| Formula | Method | Remark | Result |
|---|---|---|---|
| Fm-3m NaCl(100) on P63mc BeO(10-10) | ML-r2SCAN+rVV10 with HSE06 band edges | - | valence band offset of NaCl with respect to BeO 0.30 eV |
| InBr(010) grown on RbDyO₂(0001) | ML-r2SCAN+rVV10 with HSE06 band edges | 4f levels left out | valence band offset of InBr with respect to RbDyO₂ -0.60 eV |
| tetragonal GeO₂(100) grown on LiCl(100) | ML-r2SCAN+rVV10 with HSE06 band edges | - | valence band offset of GeO₂ with respect to LiCl -1.50 eV |
| BaMg₂P₂(0001) grown on Sr₃Sn₂O₇(100) | ML-r2SCAN+rVV10 with HSE06 band edges | - | valence band offset of BaMg₂P₂ with respect to Sr₃Sn₂O₇ 2.93 eV |
| Fm-3m MgSe(100) on Fd-3m Si(100), fit 3 | ML-r2SCAN+rVV10 with HSE06 band edges | - | valence band offset of MgSe with respect to Si -1.59 eV |
| AlGaN₂(100) [wurtzite (11-20)] grown on K₃As(101̄0) | ML-r2SCAN+rVV10 with HSE06 band edges | - | valence band offset of AlGaN₂ with respect to K₃As -2.19 eV |
| P212121 GeF2(101) on P4mm BaTiO3(110) | ML-r2SCAN+rVV10 with HSE06 band edges | - | valence band offset of GeF₂ with respect to BaTiO₃ 0.51 eV |
| AlN(101̄0) grown on Sb₂Te₂Se(0001) | ML-r2SCAN+rVV10 with HSE06 band edges | - | valence band offset of AlN with respect to Sb₂Te₂Se -1.71 eV |
| hexagonal ZnS(101̄0) grown on hexagonal Si₃N₄(0001) | ML-r2SCAN+rVV10 with HSE06 band edges | - | valence band offset of ZnS with respect to Si₃N₄ -0.32 eV |
| Cmcm Ta3N5(110) on Fm-3m Rb2Se(111), fit 2 | ML-r2SCAN+rVV10 with HSE06 band edges | - | valence band offset of Ta₃N₅ with respect to Rb₂Se -0.30 eV |
| Rb₂TeCl₆(111) grown on CaZnF₄(001) | ML-r2SCAN+rVV10 with HSE06 band edges | - | valence band offset of Rb₂TeCl₆ with respect to CaZnF₄ 3.15 eV |
| CaF₂(110) grown on CuCl(110) | ML-r2SCAN+rVV10 with HSE06 band edges | - | valence band offset of CaF₂ with respect to CuCl -4.59 eV |